* Zn3In3Au2 [Pnma]: ML-r2SCAN, quasi-harmonic to first order mean linear thermal expansion at 300 K by r2SCAN 20 10⁻⁶/K
* AlZnCr₅AgS₁₀ [#173]: ML-r2SCAN meta-GGA mean linear thermal expansion at 300 K 9 ppm/K
* RuAl₃ [#6]: ML-r2SCAN meta-GGA mean linear thermal expansion at 300 K 8 ppm/K
* HfSc₃Re₆Zn₂ [#156]: ML-r2SCAN, quasi-harmonic to first order mean linear thermal expansion at 300 K by r2SCAN 6 10⁻⁶/K
* TiB₂ [#191]: ML-r2SCAN, quasi-harmonic to first order mean linear thermal expansion at 300 K by r2SCAN 5 10⁻⁶/K
* Ti6AlBi [Amm2]: ML-r2SCAN, quasi-harmonic to first order mean linear thermal expansion at 300 K by r2SCAN 10 10⁻⁶/K
* ordered Mg₀.₂Hg₀.₈S [#146]: ML-r2SCAN, quasi-harmonic to first order mean linear thermal expansion at 300 K by r2SCAN 5 10⁻⁶/K
* ordered In₀.₂₅Ga₀.₇₅P [#121]: ML-r2SCAN, quasi-harmonic to first order mean linear thermal expansion at 300 K by r2SCAN 5 10⁻⁶/K